Surrogate-model predictions

## rutile IrO₂ (110) covered by cubic Ta₃Al₂C (100)
surrogate r2SCAN+rVV10 results
work per unit area to separate the interface into two free surfaces: 4.5 J/m2

## Ta (110)/β-gallia-type Ga₂O₃ (100) stack
surrogate r2SCAN+rVV10 results
remark: this method failed a lab check: a work of adhesion's change between two substrates
reversible work per unit area to separate the interface into two free surfaces: 2.1 J/m2

## orthorhombic NaAlF₄ (010) covered by trigonal Ge₂As₂Te₅ (0001)
surrogate r2SCAN+rVV10 results
work per unit area to separate the interface into two free surfaces: 0.2 J/m2

## P6/mmm YbSi2(11-20) on P6/mmm YGa2(11-20)
surrogate r2SCAN+rVV10 results
work per unit area to separate the interface into two free surfaces: 2.5 J/m2

## cubic CeO₂ (111) covered by cubic SrCl₂ (111)
surrogate r2SCAN+rVV10 results
work per unit area to separate the interface into two free surfaces: 0.4 J/m2

## chalcopyrite AgInTe₂ (001) covered by orthorhombic YGe (010)
surrogate r2SCAN+rVV10 results
remark: this method failed a lab check: work of separation
work per unit area to separate the interface into two free surfaces: 1.3 J/m2

## Fddd TiSi2(001) on Fm-3m Rh(111)
surrogate r2SCAN+rVV10 results
work per unit area to separate the interface into two free surfaces: 5.5 J/m2

## cubic Ar (111) covered by chalcopyrite AgGaTe₂ (101)
surrogate r2SCAN+rVV10 results
work per unit area to separate the interface into two free surfaces: 0.1 J/m2

## cubic BAs (111)B covered by cubic K₂SnCl₆ (111)
surrogate r2SCAN+rVV10 results
work per unit area to separate the interface into two free surfaces: 1.1 J/m2

## orthorhombic Na₃AgO₂ (001) covered by cubic LaNi₂ (100)
surrogate r2SCAN+rVV10 results
remark: this method failed a lab check: work of separation
work per unit area to separate the interface into two free surfaces: 1.7 J/m2

## bcc Nb (100) covered by Cu3Au-type PaIr₃ (110)
surrogate r2SCAN+rVV10 results
work per unit area to separate the interface into two free surfaces: 5.4 J/m2

## R-3c Ga2O3(0001) on F-43m GaSb(111)A
surrogate r2SCAN+rVV10 results
work per unit area to separate the interface into two free surfaces: 0.8 J/m2

## Ruddlesden-Popper Ba₂ZrS₄ (001) covered by antifluorite K₂Te (111)
surrogate r2SCAN+rVV10 results
work per unit area to separate the interface into two free surfaces: 0.4 J/m2

## monoclinic Ga₂O₃ (100) covered by L12 NbRh₃ (100)
surrogate r2SCAN+rVV10 results
remark: this method failed a lab check: work of separation
work per unit area to separate the interface into two free surfaces: 1.4 J/m2

## P4/mmm PdHg(101) on Fm-3m BaSe(100)
surrogate r2SCAN+rVV10 results
remark: this method failed a lab check: work of separation
work per unit area to separate the interface into two free surfaces: 0.7 J/m2

## tetragonal RbN₃ (001) covered by marcasite-type NiSb₂ (101)
surrogate r2SCAN+rVV10 results
remark: this method failed a lab check: work of separation
work per unit area to separate the interface into two free surfaces: 0.5 J/m2

## tetragonal K₂HgO₂ (001) covered by hexagonal V₂AlC (0001)
surrogate r2SCAN+rVV10 results
remark: this method failed a lab check: work of separation
work per unit area to separate the interface into two free surfaces: 0.7 J/m2

## P42/mnm TaO2(100) on Immm V3B4(001)
surrogate r2SCAN+rVV10 results
work per unit area to separate the interface into two free surfaces: 3.3 J/m2

## tetragonal WO₃ (001) covered by cubic Cs₂TeBr₆ (100)
surrogate r2SCAN+rVV10 results
work per unit area to separate the interface into two free surfaces: 0.2 J/m2

## Pm-3m PrMg(111) on Pm-3m HfIr3(111)
surrogate r2SCAN+rVV10 results
work per unit area to separate the interface into two free surfaces: 3.7 J/m2

## monoclinic V₂O₅ (001) covered by cubic LaH₂ (111)
surrogate r2SCAN+rVV10 results
remark: this method failed a lab check: work of separation
work per unit area to separate the interface into two free surfaces: 3.8 J/m2

## Ti (0001)/N-terminated Ta₂N (1̄21̄1) stack
surrogate r2SCAN+rVV10 results
remark: this method has passed no lab check, and failed one on pairs that react
reversible work per unit area to separate the interface into two free surfaces: 4.7 J/m2

## C2/c LaNbO4(010) on Cmc21 Rb2S3(010)
surrogate r2SCAN+rVV10 results
work per unit area to separate the interface into two free surfaces: 0.7 J/m2

## rhombohedral MgPSe₃ (0001) covered by hexagonal WSe₂ (0001)
surrogate r2SCAN+rVV10 results
work per unit area to separate the interface into two free surfaces: 0.3 J/m2